Estimated by a model fitted to DFT

We ran surrogate r2SCAN+rVV10 on Pb(001) deposited on W-ended WC(0001) (tungsten carbide structure) (remark: this method has passed no lab check, and failed one on pairs that react) and found that its work of separation is 2.4 J/m².
We ran surrogate r2SCAN+rVV10 on TiS2(0001) [P-3m1]/Th2N2Te(101) [I4/mmm] and found that its work of separation is 0.9 J/m².
When Sb(01-15) [R-3m]/Sn(101) [I41/amd] is calculated with surrogate r2SCAN+rVV10, the work of separation is 0.8 J/m².
We ran surrogate r2SCAN+rVV10 on LaH2(111) [Fm-3m]/HfGeO4(001) [I41/a] (remark: this method failed a lab check: work of separation) and found that its work of separation is 1.8 J/m².
We ran surrogate r2SCAN+rVV10 on Nb2Se3(10-1) [P21/m]/Mg3P2(110) [Ia-3] (remark: this method failed a lab check: work of separation) and found that its work of separation is 0.5 J/m².
When Fm-3m TiC(100) on P-421m AgYTe2(001) is calculated with surrogate r2SCAN+rVV10 (remark: this method failed a lab check: work of separation), the work of separation is 0.6 J/m².
When Ti3SiC2(0001) [P63/mmc]/PrCd(100) [Pm-3m] is calculated with surrogate r2SCAN+rVV10, the work of separation is 3.2 J/m².
We ran surrogate r2SCAN+rVV10 on RuS2(100) [Pa-3]/LaAlO3(01-12) [R-3c] and found that its work of separation is 0.7 J/m².
We ran surrogate r2SCAN+rVV10 on Ta(110) [Im-3m]/ZnGeAs2(110) [I-42d] (remark: this method failed a lab check: work of separation) and found that its work of separation is 2.9 J/m².
We ran surrogate r2SCAN+rVV10 on SrAgP(10-10) [P63/mmc]/Ba3In2O6(001) [I4/mmm] and found that its work of separation is 0.8 J/m².
When Ta2N(10-10) [P-31m]/BaSiO3(001) [P212121] is calculated with surrogate r2SCAN+rVV10 (remark: this method failed a lab check: work of separation), the work of separation is 1.2 J/m².
We ran surrogate r2SCAN+rVV10 on LaFeO3(100) [Pnma]/NaMgF3(001) [Pnma] and found that its work of separation is 1.9 J/m².
When Ho(10-10) [P63/mmc]/FeP2(101) [Pnnm] is calculated with surrogate r2SCAN+rVV10 (remark: this method failed a lab check: work of separation), the work of separation is 3.6 J/m².
When Ta2O5(110) [C2/c]/RuSb2(110) [Pnnm] is calculated with surrogate r2SCAN+rVV10, the work of separation is 0.6 J/m².
We ran surrogate r2SCAN+rVV10 on P2/c ScTaO4(010) on C2/m HgCdO2(11-1) and found that its work of separation is 1.2 J/m².
We ran surrogate r2SCAN+rVV10 on Pbam PbZrO3(011) on P42/mnm ZnF2(101) and found that its work of separation is 1.2 J/m².